Estimates for ideal, clean interfaces

1. delafossite PtCoO<sub>2</sub>(0001)/rocksaline MgMoN<sub>2</sub>(0001): ML-predicted r²SCAN+rVV10 (remark: this method failed a lab check: work of separation) separation work 4.64 J m-2